Pm-3m BaSnO3(100) on Fm-3m ThP(100), fit 2 was studied in ML-r2SCAN+rVV10 (remark: this method failed a lab check), where its ideal work of separation (W_sep) equals 2.69 J/m².